Estimated by a model fitted to DFT

Calculations on a Ti_{Ge}-K_{i} pair in quartz-type germania with ML-predicted HSE06 yield an E_bind (positive means attraction) for Fermi energy at mid-gap of 0.19 eV.
Calculations on an Y_{Zr}-F_{i} pair in monoclinic HfZrO4 (HZO) [Pc] (ordered mixed crystal) with ML-predicted HSE06 yield an E_bind (positive means attraction) for (Y_{Zr}–F_{i})^{•} from Y_{Zr}^{×} + F_{i}^{•} of 1.05 eV.
With ML-predicted HSE06, we obtain for a Vac_{C}-F_{i} pair in 4H-silicon carbide an E_bind (positive means attraction) for (Vac_{C}–F_{i})^{•} from Vac_{C}^{••} + F_{i}′ of 2.82 eV.
With ML-HSE06, we obtain for an Al_{Mo}-Cr_{i} pair in molybdenite (molybdenum disulphide) [P63/mmc] an E_bind (positive means attraction) for (Al_{Mo}–Cr_{i})′ from Al_{Mo}′′ + Cr_{i}^{•} of 2.42 eV.
Calculations on a P_{B}-Cl_{i} pair in cubic BN (boron nitride) [F-43m] with ML-estimated HSE06 (remark: shallow levels aren't counted) yield a (+/2+) charge transition level above the VBM of 2.11 eV.
Calculations on Mo on Ga's site next to Te on As's site in zinc-blende GaAs [F-43m] with estimated HSE06 (remark: shallow levels aren't counted) yield a (0/+) charge transition level below the CBM of 0.59 eV.
Calculations on an As_{O}-Lu_{Hf} pair in monoclinic hafnia [P21/c] with estimated HSE06 yield an E_bind (positive means attraction) for (As_{O}–Lu_{Hf})^{••••••} from As_{O}^{•••••••} + Lu_{Hf}′ of 1.87 eV.
Calculations on magnesium interstitial migration in diamond-cubic germanium [Fd-3m] (q=0) with surrogate HSE06 yield a migration barrier of 1.05 eV.
With ML-estimated HSE06, we obtain for a Cd_{Zr}-Sc_{Zr} pair in baddeleyite (zirconium dioxide) an E_bind (positive means attraction) for neutral pair from neutral constituents of 0.78 eV.
With estimated r2SCAN, we obtain for bromine interstitial migration in zinc-blende aluminum arsenide [F-43m] (q=-1) a migration barrier of 1.12 eV.
Calculations on Sn on C's site next to interstitial Ni in C [Fd-3m] with ML-estimated HSE06 (remark: shallow levels aren't counted) yield a (-/0) charge transition level above the VBM of 4.18 eV.
With ML-HSE06, we obtain for Sc on Si's site next to interstitial Be in alpha-quartz SiO2 [P3221] an E_bind (positive means attraction) for (Sc_{Si}–Be_{i})′ from Sc_{Si}′ + Be_{i}^{×} of 0.57 eV.
With ML-HSE06, we obtain for Mg on W's site next to Mo on W's site in 2H-WSe2 [P63/mmc] an E_bind (positive means attraction) for (Mg_{W}–Mo_{W})^{×} from Mg_{W}^{×} + Mo_{W}^{×} of 0.07 eV.
Calculations on a N_{O}-Be_{i} pair in cubic Cu2O (copper(I) oxide) [Pn-3m] with ML-estimated HSE06 yield an E_bind (positive means attraction) for (N_{O}–Be_{i})^{•} from N_{O}′ + Be_{i}^{••} of 1.96 eV.
Calculations on a Ca_{In}-Ga_{In} pair in bixbyite indium(III) oxide [Ia-3] with ML-estimated HSE06 yield an E_bind (positive means attraction) for (Ca_{In}–Ga_{In})′ from Ca_{In}′ + Ga_{In}^{×} of 0.07 eV.
Calculations on a Vac_{Si}-Co_{i} pair in zinc-blende SiGe (ordered mixed crystal) with surrogate HSE06 yield an E_bind (positive means attraction) for (Vac_{Si}–Co_{i})^{×} from Vac_{Si}′ + Co_{i}^{•} of 1.22 eV.
With estimated HSE06, we obtain for a C_{O}-O_{i} pair in corundum (aluminum oxide) an E_bind (positive means attraction) for (C_{O}–O_{i})′′′′ from C_{O}′′ + O_{i}′′ of -0.45 eV.
With ML-estimated HSE06, we obtain for a Vac_{Mg}-Vac_{Mg} pair in cubic MgO (magnesium oxide) [Fm-3m] (remark: shallow levels aren't counted) a (0/+) charge transition level above the VBM of 0.08 eV.
Calculations on a C_{O}-F_{i} pair in alpha-tin monoxide with ML-HSE06 yield an E_bind (positive means attraction) for (C_{O}–F_{i})′ from C_{O}^{×} + F_{i}′ of 0.51 eV.
Calculations on an Al_{La}-Se_{O} pair in hexagonal lanthana with ML-predicted HSE06 yield an E_bind (positive means attraction) for (Al_{La}–Se_{O})^{••••••} from Al_{La}^{×} + Se_{O}^{••••••} of 1.98 eV.
With estimated HSE06, we obtain for a Be_{Ga}-Hf_{Zn} pair in monoclinic InGaZnO4 (IGZO) [P2/m] (ordered mixed crystal) (remark: shallow levels aren't counted) a (+/2+) charge transition level above the VBM of 0.08 eV.
With estimated r2SCAN, we obtain for Ru migration by the interstitial mechanism in TiO2 [P42/mnm] (rutile, charge +1) a migration barrier of 1.23 eV.
With surrogate HSE06, we obtain for a Si_{N}-N_{i} pair in w-aluminum nitride (remark: shallow levels aren't counted) a (2-/-) charge transition level above the VBM of 3.77 eV.
Calculations on F migration by the vacancy mechanism in BeO [P63mc] (wurtzite, on O's site, paired with a vacancy of O, charge +1) with estimated HSE06 yield a migration barrier of 4.95 eV.
With ML-estimated HSE06, we obtain for a Vac_{O}-Cr_{i} pair in wurtzite zinc oxide [P63mc] an E_bind (positive means attraction) for (Vac_{O}–Cr_{i})^{×} from Vac_{O}^{×} + Cr_{i}^{×} of 0.78 eV.
With estimated HSE06, we obtain for a vacancy of Ga next to interstitial Cr in wurtzite GaN [P63mc] (remark: shallow levels aren't counted) a (0/+) charge transition level below the CBM of 1.84 eV.
Calculations on a C_{S}-Be_{i} pair in zinc-blende ZnS with ML-HSE06 yield an E_bind (positive means attraction) for (C_{S}–Be_{i})^{•} from C_{S}′ + Be_{i}^{••} of 2.07 eV.
Calculations on N on S's site next to Sn on W's site in 2H-WS2 [P63/mmc] with ML-HSE06 (remark: shallow levels aren't counted) yield a (2-/-) charge transition level below the CBM of 0.81 eV.
With ML-estimated r2SCAN, we obtain for gold interstitial migration in fluorite-type calcium fluoride [Fm-3m] (q=+3) a migration barrier of 2.2 eV.
With surrogate HSE06, we obtain for an Y_{Ga}-Ga_{i} pair in β-gallium(III) oxide (remark: shallow levels aren't counted) a (+/3+) charge transition level below the CBM of 0.57 eV.
Calculations on a C_{O}-Sr_{Sn} pair in rutile tin dioxide [P42/mnm] with estimated HSE06 yield an E_bind (positive means attraction) for neutral pair from neutral constituents of 5.71 eV.
Calculations on a Fe_{Si}-Sc_{Hf} pair in hafnon (hafnium silicate) with ML-estimated HSE06 (remark: shallow levels aren't counted) yield a (3-/2-) charge transition level above the VBM of 5.11 eV.